crystal & symmetry & method & remark & result \\
\hline
NaO(10-10)/GaSb(110) interface & - & ML-r2SCAN+rVV10 & this method failed a lab check & work of separation W_sep 1.0 J m⁻² \\
(0 1 0)-oriented SnZn2GeN4 surface & No. 31 & ML-r2SCAN+rVV10 & - & ionisation energy 5.6 eV \\